Surrogate-model predictions

compound & functional & work per unit area to separate the interface into two free surfaces [J m-2] \\
\hline
rhombohedral NaScO$_{2}$(0001)/tetragonal CaHBr(001) & ML-r2SCAN+rVV10 & 0.2 \\
P63/mmc Na3As(0001) on Fm-3m LiCl(100) & ML-r2SCAN+rVV10 & 0.3 \\